the CaSO4(010) (Cmcm)/RbAgO(110) (I4/mmm) interface was studied in ML-r²SCAN+rVV10 with HSE06 band edges, where its VBM of CaSO4 relative to RbAgO equals -3.38 eV.